Machine-learning estimates, not calculations

bixbyite diindium trioxide (Ia-3, #206), diffusion of interstitial H, -1 charge state by ML-estimated r2SCAN → migration barrier 1.41 eV
wurtzite AlN (P63mc), Ga on N's site next to Sn on Al's site by estimated HSE06 (remark: shallow levels aren't counted) → transition level ε(3+/2+) measured down from the CBM 4.63 eV